Values estimated by a neural network for known or invented materials (not first-principles results)

[ML-r2SCAN+rVV10 with HSE06 band edges] R-3m Ba3Nb2O8 (0001)/P42/mnm magnesium antimonate (001) interface: valence band offset (Ba3Nb2O8 relative to MgSb2O6) = -0.93 eV
[ML-r2SCAN+rVV10 with HSE06 band edges] F-43m ScNiSb (110)/R-3m TlErS2 (0001) interface (remark: 4f levels left out): valence band offset (ScNiSb relative to TlErS2) = 0.92 eV
[ML-hybrid DFT (HSE06)] As4Ca3Cu2Zn2 [P-3m1], As monovacancy (VAs) (remark: further charges may be stable): charge-state transition level (+1/0) referenced to the VBM = 0.27 eV
[ML-hybrid DFT (HSE06)] AlBaO6TiY [Pc]: estimated E_gap = 4.44 eV
[ML-DFT (r2SCAN)] AsNbO5 [Pna21]: effective mass of a hole (m*h) = 4.7 mₑ
[ML-r2SCAN with HSE06 band edges] ZrRu/cadmium telluride (110) metal-semiconductor junction (remark: this method failed a lab check): Schottky barrier Φn = -0.03 eV
[ML-r2SCAN+rVV10] amorphous Pb0.38Ge0.36Al0.26O1.49 (remark: a learned potential made the glass): per-atom formation energy = -2.03 eV/atom
[ML-DFT (r2SCAN)] Hf3STa2V6 [Pmmn]: formation energy = -0.25 eV/atom
[ML-DFT (r2SCAN)] Au2Ge3InIr4Tb [Cmmm] (remark: 4f levels left out): estimated E_gap = 0.00 eV
[ML-r2SCAN+U] Cr3La2Nd2O12Ru [Pm]: G = 89 GPa
[ML-r2SCAN+rVV10] monolayer SnSe on NbN(100): rigid work of separation = 1.52 J/m^2
[ML-DFT (r2SCAN)] BeGa9Fe15Ni2Ge7 [F-43m]: K0 = 127 GPa